Estimates, from a fitted model

Each compound, then its ML-estimated Debye temperature Θ_D [kelvin]
SiCr2Sn4 = 269
Ga₄Te = 218
AsHSnO3 = 248
Ga₃Sr = 291
LaLuS2O (P4/nmm) = 282
PbPd₂Ca = 181
Sb₄Pd₃Se₁₂ = 167
Cs₂AlP₂ = 165
Fe₀.₁₉Mo₀.₈₁ = 422
V₃.₉₇Mo₀.₀₃As₃ = 392
NiAlNbC = 533
Sb₁₂Os₄S = 261
NdN₀.₉₅S₀.₀₅ = 397
NdSrSi₃ = 346
Zr₂Nd₂Si₂Te₄O₂₃ = 421
Co₂AgSe₂ = 222
SrBe₂As₂ = 393
Sr3Ga2 = 183
YSrGe = 270
OsTb₃O₇ = 415
NdTmCoO4 = 400
Cs6KMn2F15 = 194
Fe₃Pr₂Si₅ (P4/mnc) = 437
Ti₀.₂₄Ru₁.₇₆ = 473